Estimates, from a fitted model

Columns: ML-estimated heat conductivity [W/(m K)]; ML-estimated formation enthalpy [eV per atom]; ML-estimated bulk modulus [gigapascals]; ML-estimated Young's modulus [GPa]; ML-estimated linear expansion coefficient [10⁻⁶/K]
ZnSnP0.3As1.7 [I-42d] = 2.6 -0.25 63 80 7.6
Ho1.93Ni0.07O3 [Ia-3] = 6.8 -3.85 160 180 8.4
Se0.95S0.05 = 1.1 0.03 15 24 31.8
V5Ga2As = 5.5 -0.43 160 210 10.4
Pb0.61Sn0.39S = 0.56 -0.52 43 59 18.9
Ru3O4 = 16 -0.96 270 240 7.4
InGeSe = 7.4 -0.43 35 48 8.9
Hf2CoRh5 = 37 -0.71 230 290 10.0
Ba4ErB3O10 = 1.6 -3.22 77 90 11.4
CsLaO2 = 1.9 -2.86 67 90 13.2
TiTeH2O6 = 3.1 -1.74 68 120 12.1
Dy3TlGa3BiO11 = 1.5 -2.62 130 130 7.6
gallium monoxide = 20 -1.99 100 100 7.7
YbTlP2 = 3.4 -0.68 73 78 10.5
SeI4 = 0.62 0.03 10 14 42.9
ZrGe0.2Si0.8 = 24 -0.98 140 230 9.3
NaLi2As = 3.4 -0.71 31 61 27.1
SrMoCO5 = 3.3 -2.25 75 90 12.0
ErLiS2 = 3.0 -2.10 53 80 16.5
Mo0.57Ta0.43S2 = 13 -1.05 58 90 9.5
CsSnBr0.12Cl2.88 [Pm-3m] = 0.75 -1.61 22 27 26.2
Ca2RuS4 = 1.9 -1.44 65 68 12.1
Y5(SnSb)2 = 5.5 -1.05 64 90 12.5
Y4N2O3 = 3.9 -3.02 140 190 8.6